Rough figures, taken from calculations and perturbed at random

Within approximate HSE06, Be substituting for B next to Mg replacing a B atom in bulk hexagonal BN (remark: Be_B–Mg_B(-1) has rearranged away from the named sites; Be_B–Mg_B(-2) has rearranged away from the named sites) is found to have a -1/-2 level relative to the VBM of 2.56 eV.

A nearest-neighbor pair of Cd at a Ga site and substitutional As on the N sublattice in wurtzite GaN was studied in approximate HSE06 (remark: As_N–Cd_Ga can rearrange into a lower defect), where its pair binding energy for a Fermi level at the conduction band's bottom equals -0.26 eV.

Within approximate HSE06, one Cu atom in an interstitial position and one Si atom in place of a host Hf atom on neighbouring sites in baddeleyite-type HfO2 is found to have a thermodynamic charge transition level (+3/+2) from the valence band of 0.52 eV.

The Ga_Ge-V_Ge pair, q = -5 in GeO2 (rutile) was studied in approximate HSE06 (remark: The guest and the vacancy have formal charges of one sign, so they may repel, and be kept together only by the definition), where its long-range migration barrier (along [1 -1 0]) equals 2.56 eV.

Within approximate HSE06, the Ga-on-Al substitution paired with the O_i defect at nearest-neighbour distance in α-Al2O3 (remark: the host may rearrange around Ga_Al–O_i(+2); the host may rearrange around O_i(+2)) is found to have a binding energy when E_F lies at the valence band's top of 0.07 eV.

The nearest-neighbour pair of Zr at a site normally held by Sc and N at a site normally held by O in bixbyite Sc2O3 was studied in approximate HSE06, where its thermodynamic 0/-2 level above the valence band equals 5.17 eV.

Within approximate r2SCAN, mobile interstitial Mn with charge +2 in CdTe (zinc-blende, unpaired electrons: 5) (remark: The lowest form's or the saddle's largest moves, in the smaller cell and then in HSE06, add up to over 0.8 Å, so HSE06's value is less sure) is found to have a migration barrier (in all three dimensions) of 0.18 eV.

Within approximate HSE06, germanium on the silicon site next to a vacancy on the nitrogen site in beta-Si3N4 is found to have a transition level below conduction band (-1/-2) of 1.26 eV.

Zn on interstitial sites carrying total charge 0 in silicon was studied in approximate r2SCAN, where its migration barrier (in all three dimensions) equals 0.99 eV.

Al on Si's site next to N on O's site in HfSiO4 (I41/amd) was studied in approximate HSE06 (remark: the host may rearrange around Al_Si–N_O(+2)), where its thermodynamic +2/-1 level above the valence band equals 2.21 eV.

Within approximate HSE06, a nearest-neighbor pair of a lanthanum vacancy and substitutional strontium on the lanthanum sublattice in hexagonal La2O3 (P-3m1) (remark: the host may rearrange around Sr_La–v_La(0); the host may rearrange around v_La(0)) is found to have a E_B (neutral) of 1.2 eV.

The first-neighbour pair formed by the N-on-O substitution and the W-on-Hf substitution in HfZrO4 (Pc) (an ordered alloy) was studied in approximate HSE06 (remark: a level of N_O–W_Hf may be missing), where its binding energy associated with N_O(-1) + W_Hf(0) → N_O–W_Hf(-1) equals 0.8 eV.

Within approximate HSE06, the P_Se-Re_W pair in 2H-WSe2 (P63/mmc) (remark: at or just beyond a band edge in HSE06) is found to have a position of the 0/-1 level above the VBM of 1.5 eV.

Cu migration by the vacancy mechanism in MgO (Fm-3m) (rock-salt, on Mg's site, paired with a vacancy of Mg, charge -2, unpaired electrons: 1) was studied in approximate HSE06 (remark: The lowest form has the vacancy as far from the guest as the definition allows, so they may repel, and be kept together only by the definition), where its long-range migration barrier (in all three dimensions) equals 2.54 eV.

Within approximate HSE06, S at a site normally held by O as a nearest neighbour of an empty O lattice site in monoclinic Ga2O3 is found to have a transition level above valence band (+2/0) of 3.35 eV.

Within approximate HSE06, Zn on Ga's site next to a vacancy of In in InGaZnO4 (P2/m) (an ordered alloy) (remark: Zn_Ga–v_In(+1) can rearrange into a lower defect; the host may rearrange around Zn_Ga–v_In(+1); a lower state of Zn_Ga–v_In(+1) may be missing; Zn_Ga–v_In can rearrange into a lower defect; the host may rearrange around v_In(0)) is found to have a fixed-charge binding energy for Zn_Ga(+1) + v_In(0) → Zn_Ga–v_In(+1) of 1.16 eV.